Task: estimate the ML-r2SCAN result for Sr2Zr3Ru5O17 (space group Cmcm).
Answer: E_f -2.27 eV per atom

Q: What does ML-r2SCAN give for LaTbMgAl (space group F-43m)?
A: The E_f is -0.27 eV per atom.

Q: What does ML-r²SCAN+rVV10 give for Ir2OsTe8 (space group P-1)?
A: The E_f is -0.20 eV per atom.

Task: estimate the ML-r²SCAN+rVV10 result for SrOs3Mg2 (space group P-6m2).
Answer: E_f 0.11 eV per atom

Q: What does ML-r²SCAN+rVV10 give for Ag2Ge3Cl8 (space group C2/m)?
A: The E_f is -0.82 eV per atom.

Task: estimate the ML-r²SCAN+rVV10 result for ordered Hg0.125Zn0.75Mg0.125Te (space group P-42m).
Answer: E_f -0.54 eV per atom

Task: estimate the ML-r²SCAN+rVV10 result for Cs2Nb3O5Cl7 (space group C2/c).
Answer: E_f -2.40 eV per atom

Q: What does ML-r²SCAN+rVV10 give for CsAu4Bi4 (space group P4/nmm)?
A: The E_f is -0.10 eV per atom.